| Formula | Symmetry | Case | Method | Remark | Result |
|---|---|---|---|---|---|
| amorphous SiO2/HfO2 interface modified by an oxide layer of 75 at.% Ta and 25 at.% Zr on a cation basis | - | - | ML-r²SCAN | a learned potential made the glass; this method failed a lab check; the HfO2 is largely crystalline | V_th shift -0.155 V |
| BaFe2As2 | I4/mmm | Ba and Fe on each other's sites, charge: 0 | ML-r²SCAN | - | formation energy of a pair of neighbouring anti-site defects 5.10 eV |
| YCuO2(11-20) grown on CuRhO2(11-20) | - | - | ML-r2SCAN+rVV10 | this method failed a lab check | work of separation 1.86 J/m2 |
| Ba4O12Ti3Zr | R-3m | - | ML-r2SCAN and HSE06 | - | ε_s 68 |
| As2CaMg2 | P-3m1 | substitutional O impurity at the As site | ML-r2SCAN with HSE06 band edges | further charges may be stable | charge-state transition level (-/0) referenced to the VBM 1.81 eV |
| (10-12) GeHfRh2 surface | P-3m1 | - | ML-r²SCAN | - | γ_surf 1.61 J/m2 |
| PtBi2 on β-Ga2O3(100) | - | - | ML-r2SCAN with HSE06 band edges | this method failed a lab check | n-type Schottky barrier 0.50 eV |
| interface of Ge0.875Si0.125 with Mg0.875Hg0.125S grown on Si(001) | - | - | ML-HSE06+SOC | this method failed a lab check | conduction band offset of the second layer with respect to the first layer -0.10 eV |
| monolayer PtS2 on Cd(10-10) | - | - | ML-r2SCAN+rVV10 with HSE06 band edges | this method failed a lab check | n-type Schottky barrier 0.72 eV |
| a-(SnO2)0.674(SiO2)0.274(Al2O3)0.053 | - | - | ML-r2SCAN+rVV10 | a learned potential made the glass | density (d) 5.13 g/cm³ |
| (001) HgPd surface | C2/m | - | ML-r²SCAN | - | γ_surf 0.82 J/m2 |
| (120) B4MoNbTa2 surface | Amm2 | - | ML-r²SCAN | - | WF 4.42 eV |
| (0001) Er3N4Sc surface | R-3m | from the bulk band edges | ML-HSE06 | 4f levels left out | ionisation energy 3.26 eV |
| ScNi/Ge(111) interface | - | - | ML-r²SCAN | - | interfacial energy per unit area (γ_int) -0.66 J/m2 |
| Ge4ScTe | Pmmm | - | ML-r²SCAN | - | formation energy -0.22 eV atom⁻¹ |
| Ti3MoC4 | P63/mmc | Mo and Ti on each other's sites, charge: 0 | ML-r²SCAN | - | formation energy of a pair of neighbouring anti-site defects 0.44 eV |
| Mg2Si(111) grown on KPrTe2(0001) | - | - | ML-r2SCAN+rVV10 with HSE06 band edges | 4f levels left out | valence band offset of the film with respect to the substrate 1.10 eV |
| a-(SiO2)0.67(CaO)0.33 | - | - | ML-r2SCAN with HSE06's shift | a learned potential made the glass; this method failed a lab check | predicted Tauc gap 6.56 eV |
| amorphous Ge14Si45Te41 | - | - | ML-r2SCAN with HSE06's shift | a learned potential made the glass; this method failed a lab check | predicted Tauc gap 0.86 eV |
| AlGa3O6 | P-1 | Al antisite on the Ga site, at the defect's most favorable μ limit | ML-r2SCAN with HSE06 band edges | further charges may be stable | defect formation energy at mid-gap -0.07 eV |
| interface of PbTi0.75Zr0.25O3 with LaGa0.75Al0.25O3 grown on SrHf0.75Ti0.25O3(001) | - | - | an ML model of a dielectric-dependent hybrid+SOC | this method failed a lab check | valence band offset of the first layer with respect to the second layer 0.92 eV |
| Al2Mg2Pd2TiZr | P-4m2 | - | ML-r²SCAN | - | predicted E_g 0.00 eV |
| interface of β-Ga1.75In0.25O3 with β-Ga1.25Al0.75O3 grown on β-Al0.25In0.25Ga1.5O3(−201) | - | - | an ML model of a dielectric-dependent hybrid+SOC | this method failed a lab check | conduction band offset of the second layer with respect to the first layer 0.56 eV |
| Au4In5Ru2 | P42/m | - | ML-r²SCAN | - | plasma frequency 3.14 eV |